# Output of a DFT surrogate for possibly hypothetical materials

crystal, space group, system, functional, remark, result
a-La0.72Zr0.28O1.11N0.35, -, -, ML-r2SCAN+rVV10, a learned potential made the glass, formation energy -3.15 eV per atom
"β-Ga2O3/β-Ga0.5Al1.5O3, strained to β-AlIn0.25Ga0.75O3 (−201)", -, -, an ML model of a dielectric-dependent hybrid with spin–orbit coupling, this method failed a lab check, conduction band offset of β-Al1.5Ga0.5O3 with respect to β-Ga2O3 1.22 eV
Pd6BiSb2, P-62m, (10-10) surface, ML-RPBE, -, E_ads(S) from RPBE -0.50 eV
a-Ge23Te62Se15 (at.%), -, -, ML-r2SCAN+rVV10, a learned potential made the glass, tensile modulus 18.6 GPa
(100)-oriented Ag5 O4 Te1 V1 surface, P4/nmm, from the bulk band edges, ML-r²SCAN, -, ionisation energy 5.06 eV
amorphous As59Mg25Ti16 oxide, -, -, ML-r²SCAN, a learned potential made the glass, formation energy -2.34 eV per atom
WIr3 on ZnTe(110), -, -, ML-r2SCAN with HSE06 band edges, this method failed a lab check, electron injection barrier 1.03 eV
C1 Co1 La2, Immm, -, ML-r²SCAN, -, average linear thermal expansion coefficient at 300 K 7.8 ×10⁻⁶ K⁻¹
Mg1 Mo1 O6 Te1, P1, -, ML-r2SCAN and r2SCAN+rVV10, -, optical dielectric constant 4.36
a-As33Sb19Te15Se33 (at.%), -, -, ML-HSE, a learned potential made the glass, estimated band gap E_g excluding band-tail states 1.69 eV
Bi12 Hf1 O20, P1, at a temperature of 300 K, ML-r²SCAN, -, isotopically pure lattice thermal conductivity 0.92 W m⁻¹ K⁻¹
a-H51Si49 (2.102 g/cm3), -, -, ML-r2SCAN+rVV10, a learned potential made the glass, formation energy 0.21 eV per atom
Mg3Zn3Se2S2O2, Immm, "(001) surface, from the bulk band edges", ML-r²SCAN, -, ionisation energy 5.65 eV
Fe8 Mn1 O16 Zn3, P-4m2, -, ML-r2SCAN+U, -, effective mass of holes 2.26 m0
Al7 As5 P2, Pnma, -, "ML-HSE06, on the structure from r2SCAN", -, high-frequency dielectric constant (HSE06) 7.79
Cl2 Li5 P1 S4, Amm2, -, ML-HSE, -, optical dielectric constant 3.26
BeCoAsS, R3m, (11-20) surface, ML-r²SCAN, -, ionisation energy 5.18 eV
Cs2 Nb2 S4 Se7 V3, C2, at a temperature of 300 K, ML-r2SCAN+rVV10, -, isotopically pure lattice thermal conductivity 1.29 W m⁻¹ K⁻¹
Au1 Ir2 Te4, C2/c, -, ML-r2SCAN+rVV10, -, ΔH_f -0.18 eV per atom
(011)-oriented Co5 Mg1 Sc6 surface, Immm, -, ML-r²SCAN, -, surface energy σ 1.65 J m-2
Cl1 Ga1 O2 Sr1, C2/m, -, ML-r²SCAN, -, ΔH_f -2.55 eV per atom
(010)-oriented Os1 Rh1 surface, Pnma, -, ML-r²SCAN, -, electron work function 5.01 eV
MnNiP, P-62m, "neutral P vacancy, P-rich", ML-r²SCAN, -, formation energy 2.06 eV
Cu5Se4, P63/mmc, (0001) surface, ML-r²SCAN, -, surface energy σ 0.25 J m-2
(201)-oriented Ca1 O9 Si4 surface, C2, -, ML-r²SCAN, -, surface energy σ 1.40 J m-2
a-(SiO2)0.533(CaO)0.356(Al2O3)0.111, -, -, ML-r²SCAN, a learned potential made the glass, static relative permittivity ε_r 7.6
amorphous In55W26Ga19 oxide, -, -, ML-r2SCAN+rVV10, a learned potential made the glass, tensile modulus 83 GPa
Ba1 Ge4 Ni28 Y24 Zn7, R-3m, -, ML-r²SCAN, -, G 36.3 GPa
(101)-oriented F5 Na2 Sc1 surface, C2/c, -, ML-r²SCAN, -, surface energy σ 0.43 J m-2
"Ga0.875In0.125As/Al0.875In0.125Sb, strained to GaSb (110)", -, -, ML-HSE06 with spin–orbit coupling, this method failed a lab check, valence band offset of In0.125Ga0.875As with respect to In0.125Al0.875Sb -0.08 eV
"ZrO2/crystalline Ag3Ti interface, with 2 interfacial O atoms per nm²", -, -, ML-r²SCAN, a learned potential made the glass; this method failed a lab check, "effective gate work function φ_m,eff 3.99 eV"
Sr2Cu3Zn5, Ibam, (010) surface, ML-r²SCAN, -, surface energy σ 0.87 J m-2